crystal & symmetry & functional & remark & result \\
\hline
CsP2Te6Y & P312 & ML-r²SCAN & - & bulk modulus 11.9 GPa \\
Tl2KBr3 & Pnma & ML-HSE & - & electronic permittivity 3.91 \\
Zr$_{0.1}$Se$_{0.66}$S$_{0.24}$ glass & - & ML-r2SCAN+rVV10 & a learned potential made the glass & formation energy -0.17 eV/atom \\
a-ZrO$_2$ with a largely disordered LuTi metal gate, with 2 interfacial O atoms per nm² & - & ML-r²SCAN & a learned potential made the glass & unrelaxed work of separation 5.12 J/m² \\